* Ca₂Mn₃Ni₄Mo₆O₂₄ (C2/m, no. 12): ML-r2SCAN+U bulk modulus K 165 GPa